Calculated results with some random noise added

compound	symmetry	case	theory	remark	result
Hf0.5Zr0.5O2 in hafnia's polar orthorhombic form, with Hf and Zr in alternate (001) planes	-	complex of Ga occupying one Hf site and Y occupying one Zr site at nearest-neighbour separation	approximate HSE06	Ga_Hf–Y_Zr(-4) can rearrange into a lower defect; some electrons of Ga_Hf–Y_Zr(-4) may be the host's own; the host may rearrange around Ga_Hf–Y_Zr(-4)	transition level below conduction band (-2/-4) 0.31 eV
monoclinic HfO2	-	lanthanum in place of one hafnium atom paired with nitrogen substituting for oxygen	approximate HSE06	La_Hf–N_O(+4) may not be converged; the host may rearrange around La_Hf–N_O(+3); the host may rearrange around La_Hf–N_O(+4)	CBM-referenced depth of ε(+4/+3) 5.19 eV
h-BN	P63/mmc	missing boron atom beside a Mg_B substitution	approximate HSE06	Mg_B–v_B(-2) may not be converged; Mg_B–v_B(-3) may not be converged; Mg_B–v_B can rearrange into a lower defect	E_C − ε(-2/-3) 1.08 eV
4H-SiC	-	substitutional Mg on the Si sublattice	approximate HSE06	-	ε(-1/-2) measured down from the conduction band edge 1.79 eV